Q: What does ML-r2SCAN meta-GGA give for orthorhombic Mn₂S (Cmcm)?
A: The Poisson's coefficient ν is 0.22.

Q: What does ML-r²SCAN+rVV10 give for orthorhombic Mn₂V₂Zn₄RhO₁₈ (Cmmm)?
A: The Poisson's coefficient ν is 0.33.

Q: What does ML-r2SCAN meta-GGA give for W4Ru2C (Fd-3m)?
A: The Poisson's coefficient ν is 0.30.

Q: What does ML-r2SCAN meta-GGA give for orthorhombic NdAlGa (Pnma)?
A: The Poisson's coefficient ν is 0.22.

Q: What does ML-r2SCAN meta-GGA give for tetragonal Sc₄CrCo₂Pt₇ (I422)?
A: The Poisson's coefficient ν is 0.31.

Task: estimate the ML-r2SCAN meta-GGA result for trigonal Y₅Zn₈Fe₁₂Sn₂Au₆ (P3m1).
Answer: Poisson's coefficient ν 0.34

Task: estimate the ML-r2SCAN meta-GGA result for trigonal Al₄Pd₂Ni₃ (P3̄m1).
Answer: Poisson's coefficient ν 0.36

Q: What does ML-r2SCAN meta-GGA give for rhombohedral Ni₃VSeS₃ (R3m)?
A: The Poisson's coefficient ν is 0.28.

Q: What does ML-r2SCAN meta-GGA give for tetragonal MnCo₂Ir (P4/mmm)?
A: The Poisson's coefficient ν is 0.28.

Task: estimate the ML-r²SCAN+U result for PrCo3Mn4O12 (Im-3).
Answer: Poisson's coefficient ν 0.31

Q: What does ML-r²SCAN+rVV10 give for hexagonal TiMoSe₄ (P6̄m2)?
A: The Poisson's coefficient ν is 0.24.

Q: What does ML-r2SCAN meta-GGA give for trigonal Hg₂O₂S (P3̄m1)?
A: The Poisson's coefficient ν is 0.41.